Values estimated by a neural network:

Calculations on Nb4N5 on top of Si(111), with Sb segregation with ML-DFT-r2SCAN yield an interface energy of 1.37 J/m².

Calculations on CoAl on top of GaP(110) with ML-DFT-r2SCAN yield an interface energy of 1.35 J/m².